Approximate values from a learned model (not calculations).

crystal; space group; system; method; remark; result
(10-14) CuSi2 surface; P-3m1, No. 164; -; ML-r²SCAN; -; surface energy 0.67 J/m²
AsHfZr; Pnnm, No. 58; -; ML-HSE06; -; estimated band-gap energy 0.00 eV
Br2GeInTi4; P-6m2, No. 187; -; ML-r²SCAN; -; elastic shear modulus 29.3 GPa
BCrGaV; P-3m1, No. 164; neutral Va_B, B-rich chemical potentials; ML-r²SCAN; -; ΔE_f 2.23 eV
ML SnS contacted by As(0001); -; -; ML-r²SCAN+rVV10 with HSE06 band edges; this method failed a lab check; Schottky barrier to the conduction band 1.24 eV
NSc3Zn; Pm-3m, No. 221; neutral Vac_Zn, Zn-rich chemical potentials; ML-r²SCAN; -; ΔE_f 3.20 eV
amorphous Si74Al26 oxynitride with 23% N; -; -; ML-r²SCAN; a learned potential made the glass; formation energy -2.45 eV per atom
ScMn7Cu7S15; R3m; -; ML-r²SCAN; -; direction-averaged coefficient of linear thermal expansion (CLTE) at 300 K 8.5 10⁻⁶/K
Cr3Mg4N12Sr3Zn2; P21/c, No. 14; at T = 300 K; ML-r²SCAN; -; lattice thermal conductivity without isotope scattering 3.06 W/m-K
Mg4BAsSe4; Cm; -; ML-r²SCAN; without LO-TO splitting; highest phonon wavenumber at q = 0 (without LO–TO splitting) 640 cm^-1
HfO2; P42/nmc; Cr on Hf's site, in the growth that favours it most; ML-r²SCAN with HSE06 band edges; further charges may be stable; E_form (E_F at midgap) 0.73 eV
Li2N2O2TiZr; P4/mmm, No. 123; -; ML-r²SCAN; -; conduction-band effective mass 0.34 m₀